Approximate values from a learned model for known or invented materials (not calculations)

We ran ML-DFT (r2SCAN) on Bi2Al4O9 (Pbam) (remark: without LO-TO splitting) and found that its top optical phonon is 928 cm-1. We ran ML-DFT (r2SCAN) on rhombohedral AgAlHfO4 (R3c) (remark: without LO-TO splitting) and found that its top optical phonon is 834 cm-1. We ran ML-DFT (r2SCAN) on La3LuZr4O14 (R-3m) (remark: without LO-TO splitting) and found that its top optical phonon is 740 cm-1. We ran ML-r2SCAN+rVV10 on orthorhombic MnOS (Pnma) (remark: without LO-TO splitting) and found that its top optical phonon is 599 cm-1. When orthorhombic Mg2CdAs2 (Ibca) is calculated with ML-r2SCAN+rVV10 (remark: without LO-TO splitting), the top optical phonon is 291 cm-1. When orthorhombic LaSbO4 (Pcca) is calculated with ML-DFT (r2SCAN) (remark: without LO-TO splitting), the top optical phonon is 758 cm-1. We ran ML-r2SCAN+rVV10 on monoclinic Ca6OSe5 (C2/m) (remark: without LO-TO splitting) and found that its top optical phonon is 342 cm-1. When monoclinic Li2InAlTe4 (Pc) is calculated with ML-r2SCAN+rVV10 (remark: without LO-TO splitting), the top optical phonon is 370 cm-1.